These notes report only estimates from a machine-learned model of what the named methods would give, not calculations or measurements. Some random noise has been added.

The ML-HSE06 functional places the defect-pair binding energy (all species neutral, positive for attraction) for Li on a host lattice site paired with one Pd atom in an interstitial position at nearest-neighbour distance in Ge (Fd-3m) at about 1.60 eV.
In the case of a single B3AlV defect in germanium, the overall cluster binding energy (all species neutral, positive when more stable than the fully separated parts) from ML-HSE06 is about 0.3 eV.
The interstitial trapping energy obtained with ML-HSE06 for the Fe interstitial attached to a dopant-vacancy complex of composition Ge2V in Si (remark: all defects neutral) is 3.44 eV.
ML-HSE06 puts the pair binding energy (neutral charge states, negative if unbound) for the Se_Si substitutional defect and the N_i defect in adjacent positions in the SiGe, ordered as zinc blende (the real alloy is random) lattice at about 0.90 eV.
